Surrogate-model predictions

Q: What does ML-HSE06 give for the nearest-neighbour pair of As substituting for Hf and La on the Hf sublattice in monoclinic HfO2 (remark: shallow levels aren't counted)?
A: The position of the 0/-2 level above the VBM is 3.57 eV.

Task: estimate the surrogate HSE06 result for Mo on the Si site paired with a vacancy on the Si site in 4H-SiC (remark: shallow levels aren't counted).
Answer: transition level above valence band (-1/-2) 2.23 eV

Q: What does surrogate HSE06 give for P substituting for N beside a Cu_Ga substitution in hexagonal GaN (remark: shallow levels aren't counted)?
A: The E(+4/+3) − E_VBM is 0.14 eV.

Q: What does ML-estimated HSE06 give for the nearest-neighbour configuration of C occupying one O site and W substituting for Al in θ-Al2O3 (remark: shallow levels aren't counted)?
A: The -1/-2 charge-state transition energy above the VBM is 6.13 eV.

Task: estimate the ML-estimated HSE06 result for Al on Si's site next to interstitial Mn in diamond cubic Si (remark: shallow levels aren't counted).
Answer: +1/0 ionization level above the VBM 0.88 eV

Task: estimate the surrogate HSE06 result for substitutional Sc on the Ga site paired with Re at a site normally held by Ga at nearest-neighbour distance in β-Ga2O3 (remark: shallow levels aren't counted).
Answer: transition level above valence band (+3/+2) 1.45 eV

Task: estimate the surrogate HSE06 result for a complex of Ga at a site normally held by O and the V_O defect at nearest-neighbour separation in wurtzite ZnO in P63mc (remark: shallow levels aren't counted).
Answer: position of the +1/-1 level above the VBM 2 eV